Output of a DFT surrogate for materials that may not exist (not first-principles results)

Calculations on a (10-18) slab of EuMg2OsH8 (P-3m1) (from the bulk band edges) with ML-r2SCAN yield an ionization energy of 3.06 eV.
Calculations on a (101) slab of Cu3SnPtO7 (C2) (from the bulk band edges) with ML-HSE06 yield an ionization energy of 6.86 eV.
With ML-HSE06, we obtain for a (011) slab of MgZn2Cd2HgTe6 (P-1) (from the bulk band edges) an ionization energy of 5.73 eV.
Calculations on a (001) slab of CuGaSi2As4 (I-42m) (from the bulk band edges) with ML-HSE06 yield an ionization energy of 4.88 eV.